InGaAs2/Sn0.8Ga0.2O1.38N0.35 interface; ML-r2SCAN with hybrid band edges (remark: a learned potential made the glass; this method failed a lab check); conduction band step from InGaAs2 to Sn0.8Ga0.2O1.38N0.35 0.08 eV
single-layer WS2/Y0.6Ga0.4O1.5 interface; ML-r2SCAN with hybrid band edges (remark: a learned potential made the glass; this method failed a lab check); conduction band step from WS2 to Y0.6Ga0.4O1.5 2.10 eV
GaN/Al0.5Zr0.5O1.5N0.17 interface; ML-r2SCAN with hybrid band edges (remark: a learned potential made the glass; this method failed a lab check); conduction band step from GaN to Al0.5Zr0.5O1.5N0.17 1.63 eV
amorphous P0.7Zr0.3O2.35 on GaN; ML-r2SCAN with hybrid band edges (remark: a learned potential made the glass; this method failed a lab check); conduction band step from GaN to P0.7Zr0.3O2.35 3.62 eV
amorphous Al0.8B0.2O0.91N0.39 on monolayer WS2; ML-r2SCAN with hybrid band edges (remark: a learned potential made the glass; this method failed a lab check); conduction band step from WS2 to Al0.8B0.2O0.91N0.39 1.85 eV
amorphous Zr0.9Be0.1O1.9 on 4H-SiC; ML-r2SCAN with hybrid band edges (remark: a learned potential made the glass; this method failed a lab check); conduction band step from 4H-SiC to Zr0.9Be0.1O1.9 0.37 eV
GaP/Sc0.9Si0.1Te0.94N0.4 interface; ML-r2SCAN with hybrid band edges (remark: a learned potential made the glass; this method failed a lab check); conduction band step from GaP to Sc0.9Si0.1Te0.94N0.4 0.69 eV
4H-SiC/Zr0.8Sr0.2O1.1N0.47 interface; ML-r2SCAN with hybrid band edges (remark: a learned potential made the glass; this method failed a lab check); conduction band step from 4H-SiC to Zr0.8Sr0.2O1.1N0.47 -0.11 eV
amorphous Zr0.9Ga0.1O1.95 on monolayer WSe2; ML-r2SCAN with hybrid band edges (remark: a learned potential made the glass; this method failed a lab check); conduction band step from WSe2 to Zr0.9Ga0.1O1.95 1.05 eV
GaN/Y0.6Ge0.4O1.24N0.31 interface; ML-r2SCAN with hybrid band edges (remark: a learned potential made the glass; this method failed a lab check); conduction band step from GaN to Y0.6Ge0.4O1.24N0.31 1.20 eV
single-layer WS2/DyLaO3 interface; ML-r2SCAN with hybrid band edges (remark: a learned potential made the glass; this method failed a lab check; 4f levels left out); conduction band step from WS2 to DyLaO3 3.27 eV
single-layer MoS2/Ti2Y2O7 interface; ML-r2SCAN with hybrid band edges (remark: a learned potential made the glass; this method failed a lab check); conduction band step from MoS2 to Ti2Y2O7 2.07 eV
single-layer WSe2/HfMgO3 interface; ML-r2SCAN with hybrid band edges (remark: a learned potential made the glass; this method failed a lab check); conduction band step from WSe2 to HfMgO3 2.24 eV
amorphous Dy0.7Zr0.3O1.65 on GaN; ML-r2SCAN with hybrid band edges (remark: a learned potential made the glass; this method failed a lab check; 4f levels left out); conduction band step from GaN to Dy0.7Zr0.3O1.65 1.46 eV
single-layer WS2/In2Ti2O7 interface; ML-r2SCAN with hybrid band edges (remark: a learned potential made the glass; this method failed a lab check); conduction band step from WS2 to In2Ti2O7 0.13 eV
amorphous Ge0.6Ta0.4O2.2 on GaN; ML-r2SCAN with hybrid band edges (remark: a learned potential made the glass; this method failed a lab check); conduction band step from GaN to Ge0.6Ta0.4O2.2 1.47 eV
SiGe/Ba0.8Si0.2O1.6 interface; ML-r2SCAN with hybrid band edges (remark: a learned potential made the glass; this method failed a lab check); conduction band step from SiGe to Ba0.8Si0.2O1.6 1.94 eV
GaAs/Ta0.6Si0.4O2.3 interface; ML-r2SCAN with hybrid band edges (remark: a learned potential made the glass; this method failed a lab check); conduction band step from GaAs to Ta0.6Si0.4O2.3 1.48 eV
amorphous Ga0.7Hf0.3O1.65 on GaAs; ML-r2SCAN with hybrid band edges (remark: a learned potential made the glass; this method failed a lab check); conduction band step from GaAs to Ga0.7Hf0.3O1.65 0.63 eV
SiGe3/Ti0.6Nb0.4O2.2 interface; ML-r2SCAN with hybrid band edges (remark: a learned potential made the glass; this method failed a lab check); conduction band step from SiGe3 to Ti0.6Nb0.4O2.2 0.72 eV
amorphous Ti0.8Si0.2O2 on InGaAs2; ML-r2SCAN with hybrid band edges (remark: a learned potential made the glass; this method failed a lab check); conduction band step from InGaAs2 to Ti0.8Si0.2O2 1.74 eV
GaN/Si0.8Tb0.2O1.38N0.35 interface; ML-r2SCAN with hybrid band edges (remark: a learned potential made the glass; this method failed a lab check; 4f levels left out); conduction band step from GaN to Si0.8Tb0.2O1.38N0.35 3.10 eV
single-layer WSe2/Si2Ta2O9 interface; ML-r2SCAN with hybrid band edges (remark: a learned potential made the glass; this method failed a lab check); conduction band step from WSe2 to Si2Ta2O9 0.55 eV
Ga2AsSb/TixZr1−xO2 (x = 0.7) interface; ML-r2SCAN with hybrid band edges (remark: a learned potential made the glass; this method failed a lab check); conduction band step from Ga2AsSb to Ti0.7Zr0.3O2 1.19 eV